# ML estimates

With ML-DFT (PBEsol), we obtain for BaRhGe₃ (space group I4mm, #107) a bulk modulus B of 87 GPa.

With ML-r2SCAN meta-GGA, we obtain for the (100) facet of Ti₂TaNb (space group F4̄3m, #216) a workfunction of 3.52 eV.

With ML-r2SCAN meta-GGA, we obtain for Tl3Ta on amorphous Al2O3 (remark: a learned potential made the glass) an unrelaxed work of adhesion of 0.37 J/m².

With ML-r2SCAN+rVV10 with HSE06 band edges, we obtain for cubic LaH₂(110)/tetragonal LaOF(001) (remark: this method failed a lab check) a Schottky barrier height for electrons of 1.78 eV.